Machine-learning estimates for possibly hypothetical materials (not first-principles results)

crystal	space group	system	functional	remark	result
dioptase (CuSiO₃·H₂O)	-	Cu–Si antisite pair, charge: 0	ML-r2SCAN	-	defect formation energy E_form of a closely spaced antisite pair 3.63 eV
orthorhombic Mg₂BN₂Cl	Pbca	-	ML-HSE06	-	estimated band gap Eg 4.81 eV
Sc2PtGe3	Fmmm	neutral Sc vacancy, Sc-rich	ML-r2SCAN+rVV10	-	defect formation energy 2.82 eV
orthorhombic SnMgRuZrHfTe (001)	Pmm2	-	ML-r2SCAN	-	ionization potential (IP) 3.54 eV
SrLi2ZnBiPO8	Pnma	-	ML-r2SCAN	-	compression modulus 83 GPa
Cu with Sr in solid solution (400 K)	-	-	ML-r2SCAN	-	ΔG_seg at grain boundaries -2.00 eV
Lu₂SiO₅ (201̄) on top of Sc₂SiO₅ (201̄) (C2/c)	-	-	ML-r2SCAN+rVV10 with HSE06 band edges	-	ΔEv (Lu₂SiO₅ relative to Sc₂SiO₅) 0.19 eV
tetragonal AuInF₆ (gold indium fluoride)	P4₁2₁2	-	ML-r2SCAN	-	ε(0) 5.34
hexagonal intermetallic YMgPd (112̄0)	P6₃/mmc	-	ML-r2SCAN	-	WF 3.54 eV
orthorhombic intermetallic Pt₃Mo₅	Cmmm	-	an ML model of the bands' velocities (r2SCAN, with PBEsol's spin-orbit correction)	-	Drude plasma frequency calculated with r2SCAN 4.70 eV
amorphous Cu54H22Si14Zr10 at 2.224 g/cm³	-	-	ML-r2SCAN+rVV10	a learned potential made the glass	Young's modulus (Y) 122 GPa
cubic SrSbO₃	Pm3̄m	-	ML-r2SCAN	-	compression modulus 149 GPa
NiSi–AlGaN₂ (101̄0) interface	-	-	ML-r2SCAN with HSE06 band edges	this method failed a lab check	Schottky barrier to the conduction band 1.60 eV
monoclinic Al₂Ca₃As₂P₂	C2/c	-	ML-r2SCAN	-	hole effective mass 0.44 m0
triclinic SrMn₈Fe₁₅O₃₂ (strontium manganese iron oxide)	P1̄	-	ML-r2SCAN+U	-	shear modulus 66 GPa
amorphous Si26Ge9Te35Se30	-	-	ML-r2SCAN	a learned potential made the glass	ε(0) 9.3
LaCrSeO6	P-31c	at 300 K	ML-r2SCAN+U	-	isotopically pure lattice thermal conductivity 7.5 W m-1 K-1
trigonal NaCaAlF₆ (sodium calcium aluminum fluoride)	P321	-	ML-r2SCAN	-	estimated band gap Eg 7.71 eV
orthorhombic Ag₂GeSe₂S	Cmc2₁	oxygen in an interstitial position (Oᵢ)	an ML model of the study of a defect (r2SCAN+rVV10, against HSE06's band edges)	further charges may be stable	energy of formation of the defect with the Fermi energy at the gap centre, in the growth limit that favours it 1.40 eV
tetragonal PbTiO₄ (lead titanium oxide)	I4₁/a	-	ML-r2SCAN+rVV10	-	enthalpy of formation -2.17 eV/atom
ZrWO4	I41/a	(001) surface	ML-r2SCAN	-	surface energy σ 1.24 J m-2
ZnO (101̄0) on top of SiC (110) (F4̄3m)	-	-	ML-r2SCAN+rVV10 with HSE06 band edges	-	ΔEv (ZnO relative to SiC) -1.52 eV
orthorhombic intermetallic Pa₂BeZr₃ (111)	Fmmm	-	ML-r2SCAN	-	r²SCAN adsorption energy of H -1.09 eV
rhombohedral Sc₂RhTe (scandium rhodium telluride)	R3m	-	ML-r2SCAN+rVV10	-	enthalpy of formation -1.04 eV/atom